At the ML-r²SCAN+rVV10 level, monoclinic La<sub>6</sub>Rb<sub>4</sub>Te<sub>2</sub>Se<sub>11</sub> (C2/m, no. 12) shows a K of 31 GPa.
According to ML-HSE06, monoclinic NaSi (C2/c, no. 15) has a V/N of 24.1 A^3/atom.
At the ML-r2SCAN level, triclinic CdAlScS<sub>4</sub> (P1, no. 1) shows a universal elastic anisotropy index of 0.91.
At the ML-r2SCAN level, orthorhombic Al<sub>4</sub>GeC<sub>4</sub> (Ima2, no. 46) (at 300 K) shows a ρc_v of 2.33 MJ/(m³ K).
According to ML-r²SCAN+U, AlBi3Mo2O10 (P2/c) (at 300 K) has a median v<sub>g</sub> (heat carriers) of 2.29 km/s.
At the ML-r2SCAN level, orthorhombic Sc<sub>5</sub>Mg<sub>3</sub> (Pmm2, no. 25) shows a (ρλ)_max (worst transport axis) of 52 ×10⁻¹⁶ Ω m².
According to ML-r²SCAN+rVV10, rhombohedral Au<sub>3</sub>CuBa<sub>8</sub> (R-3m, no. 166) has a modulus of elasticity in tension of 15.5 GPa.
At the ML-r2SCAN level, GdV (Pm-3m) shows a transverse wave speed c<sub>T</sub> of 1.95 km/s.
At the ML-r²SCAN shifted to the HSE06 gap with spin–orbit coupling level, cubic Cu<sub>3</sub>Ca<sub>3</sub>Te<sub>4</sub> (I-43d, no. 220) shows a direct absorption coefficient at 589 nm of 14.2 per μm.
According to ML-r2SCAN, orthorhombic Pb<sub>2</sub>BaSe<sub>3</sub> (Immm, no. 71) has a r²SCAN energy gap without spin-orbit interaction of 1.65 eV.
At the ML-r2SCAN level, orthorhombic InGa<sub>2</sub>CuIr<sub>2</sub>Ti<sub>3</sub> (Amm2, no. 38) shows a predicted E<sub>g</sub>^SOC of 0.00 eV.
At the ML-r²SCAN+rVV10 level, monoclinic C<sub>6</sub>H<sub>6</sub>BrCuNO<sub>4</sub> (P2<sub>1</sub>/c, no. 14) shows a net spin moment of 0.006 μ_B/atom.
At the ML-r²SCAN+rVV10 level, monoclinic Nb<sub>2</sub>GeTe<sub>6</sub> (C2/m, no. 12) shows a R at the reflectance dip of 37.6 %.
According to ML-r²SCAN+rVV10, orthorhombic BiSrAs (Cmcm, no. 63) has a volume-normalized absorption cross section of a small nanosphere in water (700–1350 nm) of 2.76 μm²/μm³.
According to ML-r²SCAN shifted to the HSE06 gap with spin–orbit coupling, SrCdPoO (P63mc) has a refractive index n (λ = 589 nm) of 2.83.
According to ML-r²SCAN+rVV10, the (10-14) surface plane of rhombohedral GdKSe<sub>2</sub> (R-3m, no. 166) has an isotropic surface stress f (tensile positive) of 0.52 N/m.
According to ML-r2SCAN, monoclinic RaSiN<sub>2</sub> (P2<sub>1</sub>/c, no. 14) has a vib. free energy (600 K) of -53 meV atom⁻¹.
According to ML-r²SCAN+rVV10, δ-Ni<sub>2</sub>Si(100)/D88 Ti<sub>5</sub>Si<sub>3</sub>(10-10) has an interfacial contact potential of 0.90 eV.
According to ML-r2SCAN, tetragonal NiMgCoGe<sub>2</sub> (I-42m, no. 121) has an ε<sub>2</sub>^inter(1.25 eV) of 24.7.
According to ML-HSE06, monoclinic SnTiCd<sub>2</sub>O<sub>6</sub> (P2<sub>1</sub>/c, no. 14) has a net spin moment of 0.000 μ_B/atom.
According to ML-r2SCAN, monoclinic Ga<sub>3</sub>Mo<sub>2</sub>Zr<sub>4</sub>B<sub>3</sub> (C2/c, no. 15) has a ħω_p (max) of 2.61 eV.
According to ML-r2SCAN, hexagonal Ga<sub>2</sub>S<sub>3</sub> (P6<sub>1</sub>, no. 169) has a r²SCAN energy gap without spin-orbit interaction of 2.32 eV.
At the ML-r2SCAN level, a neutral missing Sr atom in tetragonal Au<sub>2</sub>MgSr<sub>2</sub> (P4/mbm, no. 127) (Sr-rich) shows a total magnetic moment change ΔM of 0.00 Bohr magnetons.
According to ML-r²SCAN+rVV10, hexagonal V<sub>2</sub>AlC(0001)/tetragonal NbTe<sub>4</sub>(100) has an interfacial contact potential of 0.07 eV.
At the ML-r2SCAN level, Ba2CdCu2ZnO6 (P4/mmm) (at 300 K) shows a phononic part of the thermal conductivity of 3.09 W/m·K.
According to ML-r2SCAN, tetragonal MoWO<sub>4</sub> (P-42<sub>1</sub>c, no. 114) has a m<sub>dh</sub>* of 3.56 m₀.
According to ML-r2SCAN, monoclinic LaSb<sub>2</sub>P<sub>3</sub> (P2<sub>1</sub>/m, no. 11) has an average phonon frequency of 179 1/cm.
According to ML-r2SCAN, monoclinic InZn<sub>3</sub>Ca<sub>3</sub> (C2/m, no. 12) has an ε<sub>2</sub>^inter(5 eV) of 4.42.
According to ML-r²SCAN and r²SCAN+rVV10, delta-BiB<sub>3</sub>O<sub>6</sub> has a highest longitudinal-optic (LO) polar mode frequency of 1305 1/cm.
At the ML-r²SCAN+U level, rhombohedral FeIrLa<sub>2</sub>O<sub>6</sub> (R-3, no. 148) (at 300 K) shows a lattice thermal conductivity including grain-boundary scattering (100 nm grains) of 2.30 W/m·K.
At the ML-r2SCAN level, orthorhombic WMn<sub>3</sub>N<sub>4</sub> (Pmn2<sub>1</sub>, no. 31) (at 300 K) shows a κ<sub>lat</sub> (c axis) of 24.2 W/m·K.
At the ML-r2SCAN level, hexagonal GaAuHf<sub>4</sub>N<sub>2</sub> (P-6m2, no. 187) shows a K of 177 GPa.